{"compound": "intermetallic YTiRu2(113)", "space_group": "P4/mmm, tetragonal", "method": "ML-r2SCAN", "work function Φ [eV]": 3.36}
{"compound": "melt-quenched amorphous Sn15Ga13Te72 (at.%)", "method": "ML-r2SCAN+rVV10", "remark": "a learned potential made the glass", "material density [g/cc]": 5.72}